Estimates for ideal, clean interfaces

ML-predicted r2SCAN+rVV10 predicts that R-3c LaCuO₃(11-20) on Fddd Sc₂S₃(001) (remark: this method failed a lab check: work of separation) has an ideal work of separation (W_sep) of 1.63 J/m^2. ML-predicted r2SCAN+rVV10 gives R-3m Bi(01-12) on P63/mmc BN(0001) (remark: this method failed a lab check: work of separation) an ideal work of separation (W_sep) of 0.32 J/m^2.